Estimated by a model fitted to DFT

P63/mmc Ta2AlC(0001) on Pm-3m LaPb3(100) by ML-r2SCAN+rVV10 => work of separation 2.81 J/m²
film of orthorhombic PdSi(101) on cubic BaSe(100) by ML-r2SCAN+rVV10 (remark: this method failed a lab check: work of separation) => work of separation 0.81 J/m²
film of trigonal Ti2O(01-11) on orthorhombic RuAl2(001) by ML-r2SCAN+rVV10 (remark: this method failed a lab check: work of separation) => work of separation 3.22 J/m²
film of cubic AgI(110) on monoclinic HgCdO2(100) by ML-r2SCAN+rVV10 => work of separation 0.55 J/m²
film of cubic Ag(111) on hexagonal Co(0001) by ML-r2SCAN+rVV10 => work of separation 2.64 J/m²
MnP-type PtSi(111)–Pd(001) interface by ML-r2SCAN+rVV10 (remark: this method has passed no lab check, and failed one on pairs that react) => work of separation 3.68 J/m²
film of cubic ThGe(100) on hexagonal MgMoN2(10-12) by ML-r2SCAN+rVV10 (remark: this method failed a lab check: work of separation) => work of separation 2.4 J/m²
film of cubic Ir(100) on hexagonal ZrNi3(0001) by ML-r2SCAN+rVV10 => work of separation 5.37 J/m²
film of cubic GaP(110) on cubic FeSi(110) by ML-r2SCAN+rVV10 => work of separation 2.06 J/m²
film of orthorhombic Nb2B3(010) on cubic Pt(110) by ML-r2SCAN+rVV10 => work of separation 5.67 J/m²
film of trigonal Ta2C(0001) on rhombohedral BaSnF6(10-10) by ML-r2SCAN+rVV10 (remark: this method failed a lab check: work of separation) => work of separation 1.74 J/m²
film of hexagonal YCu5(11-21) on trigonal AlPO4(0001) by ML-r2SCAN+rVV10 (remark: this method failed a lab check: work of separation) => work of separation 1.93 J/m²
Pm-3m YbPd(110) on P63/mmc ZrNi3(10-10) by ML-r2SCAN+rVV10 => work of separation 3 J/m²
film of cubic InSb(111)A on hexagonal SrAgP(0001) by ML-r2SCAN+rVV10 => work of separation 1.16 J/m²
film of tetragonal V5Si3(100) on tetragonal Ti2N(111) by ML-r2SCAN+rVV10 => work of separation 4.16 J/m²
film of orthorhombic Ag2GeS3(010) on rhombohedral YI3(0001) by ML-r2SCAN+rVV10 => work of separation 0.23 J/m²
film of tetragonal Mo3B2(201) on trigonal ZrTe2(0001) by ML-r2SCAN+rVV10 => work of separation 1.08 J/m²
Pm-3m YAg(110) on Fm-3m DyH2(110) by ML-r2SCAN+rVV10 => work of separation 1.8 J/m²
P63/mcm Hf5Si3(10-11) on P63/mmc Co(10-11) by ML-r2SCAN+rVV10 => work of separation 4.02 J/m²
film of hexagonal Ni3N(0001) on rhombohedral Ni3S2(10-11) by ML-r2SCAN+rVV10 => work of separation 2.83 J/m²
Pmmn Cu3Sn(100) on Pm-3m MgAg(100) by ML-r2SCAN+rVV10 => work of separation 1.88 J/m²
R-3m Bi(0001) on I4/mmm TiGa3(001) by ML-r2SCAN+rVV10 => work of separation 1.12 J/m²
film of cubic PdGa(100) on W(100) (Im-3m) by ML-r2SCAN+rVV10 => work of separation 4.02 J/m²
film of cubic HoRh(110) on monoclinic Ta2Se3(10-1) by ML-r2SCAN+rVV10 => work of separation 1.82 J/m²
P-3m1 ZrTe2(0001) on P6222 NbGe2(10-10) by ML-r2SCAN+rVV10 => work of separation 1.1 J/m²
Pnma LaScO3(100) on Cmc21 HfGeTe4(010) by ML-r2SCAN+rVV10 => work of separation 0.42 J/m²
film of hexagonal ScB2(10-11) on hexagonal MgB2(10-11) by ML-r2SCAN+rVV10 => work of separation 4.7 J/m²
film of orthorhombic Ba2ZnAs2(010) on tetragonal MgSb2O6(001) by ML-r2SCAN+rVV10 => work of separation 2.17 J/m²
film of orthorhombic Pd3B(010) on hexagonal CaP(10-10) by ML-r2SCAN+rVV10 (remark: this method failed a lab check: work of separation) => work of separation 2.16 J/m²
film of cubic YAg(100) on rhombohedral Bi4Se3(0001) by ML-r2SCAN+rVV10 => work of separation 3.3 J/m²
film of hexagonal Mg(0001) on cubic Li2Se(111) by ML-r2SCAN+rVV10 (remark: this method failed a lab check: work of separation) => work of separation 0.28 J/m²
Fm-3m ScS(100) on C2/m BiS2(10-1) by ML-r2SCAN+rVV10 (remark: this method failed a lab check: work of separation) => work of separation 1.02 J/m²